Surrogate-model predictions

## cubic In2O3, complex of substitutional Ti on the In site and an interstitial C atom at nearest-neighbour separation
estimated HSE06 results
stabilization energy of the pair in Ti_In(+1) + C_i(+4) → Ti_In–C_i(+5): -0.76 eV